crystal & space group & system & theory & remark & result \\
\hline
amorphous 68.4SiO$_{2}$-17.8Al$_{2}$O$_{3}$-13.8P$_{2}$O$_{5}$ (mol%) & - & - & ML-r2SCAN with HSE06's shift & a learned potential made the glass; this method failed a lab check & estimated optical band gap (Tauc) 7.16 eV \\
Sr3GaAl3 & C2/m & - & ML-r²SCAN & - & K$_{0}$ 35.3 GPa \\
cubic KMgF$_{3}$ (110)/cubic HfO$_{2}$ (110) & - & - & ML-r2SCAN+rVV10 with HSE06 band edges & - & valence band discontinuity ΔE$_{v}$ (positive if higher in KMgF$_{3}$) -3.43 eV \\
orthorhombic Mg$_{2}$BaO$_{6}$ & Pnma, #62 & - & ML-r²SCAN & - & static k value 10.3 \\
trigonal U$_{2}$Ca$_{2}$Li$_{3}$NaS$_{9}$ & P-3m1, #164 & (02-21) face, from the bulk band edges & ML-HSE & - & ionisation energy 5.82 eV \\
LaGa$_{2}$/GaN (000-1) stack & - & - & ML-r2SCAN with HSE06 band edges & this method failed a lab check & Schottky barrier to the conduction band 1.02 eV \\
monoclinic YGeSi$_{2}$O$_{7}$ & C2, #5 & absolute temperature 300 K & ML-r2SCAN+U & - & lattice thermal conductivity κ$_{l}$ in the absence of isotopic disorder 3.7 W m⁻¹ K⁻¹ \\
single-layer WS$_{2}$/PdBi$_{2}$ interface & - & - & ML-r2SCAN+rVV10 & - & unrelaxed interfacial cleavage energy 0.34 J m-2 \\
triclinic Rh$_{2}$Al$_{3}$Fe$_{3}$ & P-1, #2 & (10-1) face & ML-r²SCAN & - & E$_{surf}$ 2.04 J m-2 \\
monoclinic GaK$_{2}$As$_{2}$ & P2$_{1}$/c, #14 & (10-1) face, from the bulk band edges & ML-r2SCAN+rVV10 & - & ionisation energy 2.82 eV \\
rhombohedral FeCr$_{3}$Al$_{2}$Ca$_{3}$Sb$_{6}$ & R3, #146 & vacancy-mediated Cr self-diffusion, ion charge: 2, path: the easiest & ML-r2SCAN on a learned potential's paths & - & migration energy barrier 1.30 eV \\
Cu13P4Pd5S10 & C2/m & - & ML-r²SCAN & - & heat of formation -0.29 eV per atom \\